crystal; functional; remark; interfacial work of separation [J/m^2]
Pm-3m PrCd(111) on P63/mmc V2AlC(0001); ML-r²SCAN+rVV10; this method failed a lab check; 2.80
Im-3m W(110) on I-42d CuGaSe2(110); ML-r²SCAN+rVV10; this method failed a lab check; 2.44
face-centered cubic Pt(100)/orthorhombic SrBi2Ta2O9(100) interface; ML-r²SCAN+rVV10; this method failed a lab check; 1.81
cubic V3Ge(100)/tetragonal Zr2Ni(211) interface; ML-r²SCAN+rVV10; this method failed a lab check; 4.23